Estimates from a network trained on simulations for materials that may not exist:

crystal  symmetry  functional  elastic constant (C44) [GPa]
Sr₂Pd₄GaSn₃  #146  ML-DFT (r2SCAN)  17.8